Estimated by a model fitted to DFT

ferroelectric orthorhombic HfO$_{2}$, pair made of Si incorporated on the Hf sublattice and In incorporated on the Hf sublattice (Si$_\text{Hf}$–In$_\text{Hf}$) by estimated HSE06 => pair binding energy for In$_\text{Hf}^{+}$ + Si$_\text{Hf}^{+}$ ⇌ (In$_\text{Hf}$–Si$_\text{Hf}$)$^{2+}$ (positive if bound) 0.42 eV